Rough figures, taken from calculations and perturbed at random

Compound, Space group, System, Theory, Remark, Result
monoclinic HfO2, P21/c, complex of the O monovacancy and a single Y atom replacing Hf at nearest-neighbour separation, approximate HSE06, at or just beyond a band edge in HSE06, energy of the -2/-3 transition below the conduction band bottom -0.24 eV
"Hf0.5Zr0.5O2 in hafnia's polar orthorhombic form, with Hf and Zr in alternate (001) planes", -, La on Hf's site next to Ta on Hf's site, approximate HSE06, some electrons of La_Hf–Ta_Hf(-3) may be the host's own; some electrons of La_Hf–Ta_Hf(-4) may be the host's own, charge transition level (-3/-4) below the conduction band minimum 0.53 eV
bixbyite Sc2O3, -, Mg_Sc-N_O complex, approximate HSE06, -, transition level below conduction band (+2/+1) 3.62 eV
litharge-type SnO, -, nearest-neighbour configuration of an empty O lattice site and the F-on-O substitution, approximate HSE06, -, transition level below conduction band (+3/+1) 0.55 eV
beta-Ga2O3, C2/m, Ca at a site normally held by Ga and the H_i defect on neighbouring sites, approximate HSE06, -, transition level below conduction band (+1/0) 3.53 eV
sapphire (Al2O3), -, C_O-Cl_O pair, approximate HSE06, C_O–Cl_O(+4) may not be converged; the host may rearrange around C_O–Cl_O(+3); the host may rearrange around C_O–Cl_O(+4), energy of the +4/+3 transition below the conduction band bottom 6.62 eV
wurtzite AlN, -, Sc at a site normally held by Al and an interstitial H atom on neighbouring sites, approximate HSE06, -, +1/-1 thermodynamic level below the CBM 1.82 eV
4H-SiC, P63mc, B on Si's site next to interstitial C, approximate HSE06, -, distance of the 0/-1 level below the conduction band 0.08 eV
α-quartz SiO2, -, complex of an As_Si substitution and zirconium replacing a silicon atom, approximate HSE06, the host may rearrange around As_Si–Zr_Si(-1), +1/-1 level below the conduction band minimum 3.11 eV
diamond-cubic Ge, Fd-3m, complex of boron in place of one germanium atom and nitrogen substituting for germanium, approximate HSE06, -, 0/-1 transition level relative to the CBM (downward) 0.42 eV
cubic Y2O3, Ia-3, first-neighbour pair formed by the O vacancy and the N-on-O substitution, approximate HSE06, N_O–v_O(+5) may not be converged, E_C − ε(+5/+4) 5.06 eV
rhombohedral LaAlO3, -, Sr_La-V_La pair, approximate HSE06, Sr_La–v_La(0) has rearranged away from the named sites; the host may rearrange around Sr_La–v_La(0); Sr_La–v_La(-2) has rearranged away from the named sites; the host may rearrange around Sr_La–v_La(-2), transition level below conduction band (0/-2) 4.48 eV